Estimates for ideal, clean interfaces

Formula & Theory & Remark & W$_{sep}$ [J/m^2] \\
\hline
CuPd(110) on Al2SiO5(101) (andalusite structure) & surrogate r2SCAN+rVV10 & this method failed a lab check: a work of adhesion's change between two substrates & 0.82 \\
TiAl$_{3}$(001) [I4/mmm] on top of Sr$_{2}$ZnN$_{2}$(110) [I4/mmm] & surrogate r2SCAN+rVV10 & this method failed a lab check: work of separation & 1.98 \\
HfSiO$_{4}$(110) [I4$_{1}$/amd] on top of Se(10$\bar{1}$0) [P3$_{1}$21] & surrogate r2SCAN+rVV10 & - & 0.27 \\
Bi$_{2}$O$_{2}$Se(101) [I4/mmm] on top of LaAsTe(001) [Pnma] & surrogate r2SCAN+rVV10 & - & 0.84 \\
I4mm Pb2ZrTiO6(110) [perovskite (100)] on I-42m Cu2ZnSiTe4(001) & surrogate r2SCAN+rVV10 & - & 0.92 \\
Fd-3m Si(100) on C2/c BiO2(100) & surrogate r2SCAN+rVV10 & - & 3.69 \\
Fm-3m Au(110) on I41md TaP(101) & surrogate r2SCAN+rVV10 & - & 2.67 \\
MoGe$_{2}$(101) [Pnma] on top of Ar(110) [Fm$\bar{3}$m] & surrogate r2SCAN+rVV10 & this method failed a lab check: work of separation & 0.17 \\
Cr(100) [Im$\bar{3}$m] on top of V$_{3}$Sn(110) [Pm$\bar{3}$n] & surrogate r2SCAN+rVV10 & - & 4.3 \\
Ni$_{2}$Ge(001) [Pnma] on top of MoO$_{2}$(101) [P4$_{2}$/mnm] & surrogate r2SCAN+rVV10 & - & 2.34 \\
TaTe$_{2}$(20$\bar{1}$) [C2/m] on top of Th(110) [Fm$\bar{3}$m] & surrogate r2SCAN+rVV10 & - & 1.7 \\
MgCu$_{2}$(100) [Fd$\bar{3}$m] on top of RbLuO$_{2}$(10$\bar{1}$4) [R$\bar{3}$m] & surrogate r2SCAN+rVV10 & this method failed a lab check: work of separation & 0.77 \\
Sr(001) on MoSi-ended Mo3Si(001) (A15 structure) & surrogate r2SCAN+rVV10 & this method has passed no lab check, and failed one on pairs that react & 1.92 \\
MoN(11$\bar{2}$0) [P6$_{3}$mc] on top of HfIr$_{3}$(111) [Pm$\bar{3}$m] & surrogate r2SCAN+rVV10 & - & 4.55 \\
Pm-3m TlBr(110) on Pnma Sb2Se3(101) & surrogate r2SCAN+rVV10 & - & 0.26 \\
Fm-3m RbCl(100) on P212121 BaGeO3(001) & surrogate r2SCAN+rVV10 & - & 0.55 \\